Predictions of a model fitted to DFT for possibly hypothetical materials

Task: estimate the ML-r²SCAN result for Rb3NaIn6Cu2 (P4mm).
Answer: bulk modulus 17.4 GPa

Task: estimate the ML-r2SCAN+U result for FeAl8(AsO4)9 (C2).
Answer: bulk modulus 33.5 GPa

Task: estimate the ML-r2SCAN+U result for Ba2PrTi2O7 (R3).
Answer: bulk modulus 136 GPa

Q: What does ML-r²SCAN give for TaAl2SbO8 (P63/mmc)?
A: The bulk modulus is 238 GPa.